ML-HSE06 gives Cu on the Zn site (CuZn) in CuS5YZn3 [P1, triclinic] (remark: further charges may be stable) an acceptor ionization energy (1-/0) of 0.44 eV.